Values estimated by a neural network for real and hypothetical materials

## La3Ga5GeO14 (lanthanum gallium germanate) (space group P321)
ML-r²SCAN results
mean longitudinal polar phonon: 47.9 meV

## SrAgSCl (space group P4/nmm)
ML-r²SCAN results
mean longitudinal polar phonon: 25.0 meV

## NaSr3NbO6 (space group R-3c)
ML-r²SCAN results
mean longitudinal polar phonon: 65.8 meV

## Nb12MoO33 (space group C2)
ML-r²SCAN results
mean longitudinal polar phonon: 79.3 meV